{"compound": "Mn4Pd15Sb", "space_group": "P4/mmm", "system": "(001) surface", "method": "an ML model of the study of adsorption in HSE06 (starting from r2SCAN's structures)", "F adsorption energy (HSE06) [eV]": 0.2}
{"compound": "Hf-Nb-Au compound HfNb2Au", "space_group": "No. 65", "system": "(0 0 1) surface", "method": "an ML model of the study of adsorption in HSE06+D4 (starting from r2SCAN's structures)", "CO adsorption energy (HSE06+D4) [eV]": -2.6}
{"compound": "AgN3O4", "space_group": "No. 61", "system": "(0 1 0) surface", "method": "an ML model of the study of adsorption in HSE06+D4 (starting from r2SCAN's structures)", "adsorption energy ΔE_S calculated with HSE06+D4 [eV]": 1.1}
{"compound": "NbAu4Zn3", "space_group": "P4/mmm", "system": "(102) surface", "method": "ML-r2SCAN", "meta-GGA (r2SCAN) adsorption energy for *H [eV]": -0.5}
{"compound": "Bi3Ag2Nb3Ta6Hf3S", "space_group": "No. 215", "system": "(1 1 0) surface", "method": "an ML model of the study of adsorption in HSE06+D4 (starting from r2SCAN's structures)", "adsorption energy ΔE_S calculated with HSE06+D4 [eV]": -3.7}
{"compound": "As3InS6", "space_group": "No. 160", "system": "(11-20) surface", "method": "ML-r2SCAN", "ΔE_COOH* (r2SCAN) [eV]": -0.3}
{"compound": "Rh3PdSi2", "space_group": "Pmc21", "system": "(100) surface", "method": "ML-RPBE", "RPBE Ead(OH) [eV]": 0.0}
{"compound": "C6H20CuN10", "space_group": "No. 2", "system": "(-1 1 1) surface", "method": "an ML model of the study of adsorption in HSE06+D4 (starting from r2SCAN+rVV10's structures)", "adsorption energy ΔE_O calculated with HSE06+D4 [eV]": 2.5}
{"compound": "Ce6Sm7Mn12O46", "space_group": "P21", "system": "(100) surface", "method": "an ML model of the study of adsorption in HSE06+D4 (starting from r2SCAN's structures)", "adsorption energy ΔE_H calculated with HSE06+D4 [eV]": -2.1}
{"compound": "Mg-Mo-Ir compound MgMoIr2", "space_group": "No. 139", "system": "(0 0 1) surface", "method": "an ML model of the study of adsorption in HSE06 (starting from r2SCAN's structures)", "H2O adsorption energy (HSE06) [eV]": -0.7}
{"compound": "Mn-Ir compound MnIr2", "space_group": "No. 62", "system": "(0 0 1) surface", "method": "ML-RPBE", "RPBE adsorption energy of H [eV]": -0.4}
{"compound": "FeScB2O6", "space_group": "No. 148", "system": "(01-12) surface", "method": "an ML model of the study of adsorption in HSE06+D4 (starting from r2SCAN's structures)", "CO adsorption energy (HSE06+D4) [eV]": -0.4}
{"compound": "Ca4SnTe3", "space_group": "I4/mmm", "system": "(100) surface", "method": "an ML model of the study of adsorption in HSE06+D4 (starting from r2SCAN+rVV10's structures)", "adsorption energy ΔE_H calculated with HSE06+D4 [eV]": 0.0}
{"compound": "Sc8Ni5Sn3GeRh15", "space_group": "No. 129", "system": "(1 0 0) surface", "method": "an ML model of the study of adsorption in HSE06+D4 (starting from r2SCAN's structures)", "CO adsorption energy (HSE06+D4) [eV]": -2.6}
{"compound": "Tm-Ag-Ir compound Tm2Ag3Ir", "space_group": "No. 194", "system": "(10-10) surface", "method": "ML-RPBE", "RPBE adsorption energy of H [eV]": -0.6}
{"compound": "calcium copper oxide CaCu6O8", "space_group": "No. 225", "system": "(1 1 0) surface", "method": "ML-r2SCAN", "ΔE_NH3* (r2SCAN) [eV]": -1.2}
{"compound": "Ni2Co6As6Se5S5", "space_group": "No. 139", "system": "(1 1 1) surface", "method": "ML-RPBE", "RPBE adsorption energy of N [eV]": 1.2}
{"compound": "Hf2SiC", "space_group": "P63/mmc", "system": "(10-10) surface", "method": "an ML model of the study of adsorption in HSE06 (starting from r2SCAN's structures)", "HCOO adsorption energy (HSE06) [eV]": -2.9}
{"compound": "Ba-Sr-Ag-Zn compound Ba3Sr3Ag2Zn", "space_group": "No. 38", "system": "(1 4 0) surface", "method": "ML-RPBE", "RPBE Ead(CO) [eV]": -1.0}
{"compound": "Ti12MnAl3", "space_group": "P-6m2", "system": "(10-13) surface", "method": "ML-RPBE", "RPBE adsorption energy of H [eV]": -1.1}
{"compound": "Mg-Ag-In compound Mg3AgIn4", "space_group": "No. 12", "system": "(0 0 1) surface", "method": "an ML model of the study of adsorption in HSE06+D4 (starting from r2SCAN's structures)", "adsorption energy ΔE_H calculated with HSE06+D4 [eV]": 0.2}
{"compound": "Sc-Cu-Ir-Pd compound Sc3Cu15Ir2Pd", "space_group": "No. 82", "system": "(1 0 0) surface", "method": "an ML model of the study of adsorption in HSE06+D4 (starting from r2SCAN's structures)", "adsorption energy ΔE_Cl calculated with HSE06+D4 [eV]": -2.4}
{"compound": "pyrochlore Ir2Gd2O7", "system": "(2 1 1) surface", "method": "ML-r2SCAN", "meta-GGA (r2SCAN) adsorption energy for *O [eV]": 0.5}
{"compound": "barium tantalum sulfide Ba2Ta8S11", "space_group": "No. 8", "system": "(0 1 1) surface", "method": "an ML model of the study of adsorption in HSE06 (starting from r2SCAN's structures)", "S adsorption energy (HSE06) [eV]": -2.2}
{"compound": "Fe-Au compound Fe3Au2", "space_group": "No. 83", "system": "(1 2 1) surface", "method": "an ML model of the study of adsorption in HSE06 (starting from r2SCAN's structures)", "H adsorption energy (HSE06) [eV]": -0.6}
{"compound": "Ta3B3C", "space_group": "No. 63", "system": "(0 1 0) surface", "method": "ML-r2SCAN", "meta-GGA (r2SCAN) adsorption energy for *H [eV]": -0.7}
{"compound": "FeSnZnMgSbO8", "space_group": "No. 19", "system": "(1 1 0) surface", "method": "an ML model of the study of adsorption in HSE06+D4 (starting from r2SCAN's structures)", "adsorption energy ΔE_Cl calculated with HSE06+D4 [eV]": -0.2}
{"compound": "Mn-Co-Pd compound Mn2CoPd", "space_group": "No. 3", "system": "(1 1 -2) surface", "method": "ML-RPBE", "RPBE Ead(OH) [eV]": -0.7}
{"compound": "radium gallium oxide RaGa4O7", "space_group": "No. 176", "system": "(0001) surface", "method": "an ML model of the study of adsorption in HSE06 (starting from r2SCAN's structures)", "F adsorption energy (HSE06) [eV]": 1.0}
{"compound": "holmium ruthenium silicide Ho3Ru4Si12", "space_group": "No. 64", "system": "(0 1 0) surface", "method": "ML-RPBE", "RPBE Ead(OH) [eV]": -1.3}
{"compound": "hafnium molybdenum arsenide HfMoAs", "space_group": "No. 129", "system": "(1 1 2) surface", "method": "ML-r2SCAN", "meta-GGA (r2SCAN) adsorption energy for *S [eV]": -3.3}
{"compound": "Pu8C4N3", "space_group": "C2/m", "system": "(20-1) surface", "method": "ML-BEEF-vdW, on RPBE's structures", "E_ads(H) from BEEF-vdW [eV]": -0.6}